Crystal; Space group; Theory; Plasma frequency [eV]
tetragonal CuNbRh3Sr3Zn; P4/mmm, tetragonal; ML-r²SCAN; 2.82